Estimated by a model fitted to DFT

compound	symmetry	case	method	remark	(-/2-) double acceptor level below the conduction band [eV]
alpha-alumina	R-3c	Ag-S pair (Ag_Al–S_O)	estimated hybrid DFT (HSE06)	shallow levels aren't counted	5.09